Surrogate-model predictions

compound; functional; remark; work of separation [J/m²]
tetragonal Ba2ZrS4 (001) with a W (100) [Im-3m] overlayer; estimated r2SCAN+rVV10; this method failed a lab check: work of separation; 1.74
I4/mmm Mn2Au(001) on Pnma MoGe2(101); estimated r2SCAN+rVV10; -; 3.23